Surrogate-model predictions

ML-estimated r²SCAN+rVV10 predicts that tetragonal Ti5Si4(001) deposited on rhombohedral CuCrO2(1-102) (remark: this method failed a lab check: work of separation) has a work of separation of 1.86 J/m2. ML-estimated r²SCAN+rVV10 gives monoclinic Sr2Ru3O10(100) deposited on tetragonal Sn(110) a work of separation of 1.48 J/m2. ML-estimated r²SCAN+rVV10 predicts that an Ir(001) coating on BaF2(110) (remark: this method failed a lab check: a work of adhesion's change between two substrates) has a work of separation of 0.56 J/m2. ML-estimated r²SCAN+rVV10 predicts that a Ca(111) coating on CaWO4(001) (remark: this method failed a lab check: a work of adhesion's change between two substrates) has a work of separation of 1.27 J/m2. ML-estimated r²SCAN+rVV10 gives orthorhombic SiSe2(100) deposited on monoclinic As2Te3(100) a work of separation of 0.17 J/m2. ML-estimated r²SCAN+rVV10 gives cubic VIr3(110) deposited on cubic CoAl(110) a work of separation of 5.11 J/m2. ML-estimated r²SCAN+rVV10 gives tetragonal Zr3GeO8(001) deposited on rhombohedral Sr3P2O8(01-12) a work of separation of 0.97 J/m2. ML-estimated r²SCAN+rVV10 predicts that hexagonal Re(0001) deposited on cubic BaMoO3(100) has a work of separation of 2.79 J/m2.